1. Ca₃Sc₄Ga₆Ni₁₁ (Pna2₁): ML-r²SCAN+rVV10 formation energy per atom -0.50 eV per atom
2. zirconium nitride fluoride (ZrNF) (P2₁/c): ML-HSE06 formation energy per atom -2.66 eV per atom
3. Rb3Sn3Br4N2O12F3 (P21/c): ML-r²SCAN+rVV10 formation energy per atom -1.25 eV per atom
4. Y₅ZnB₈ (P-6m2): ML-r²SCAN formation energy per atom -0.55 eV per atom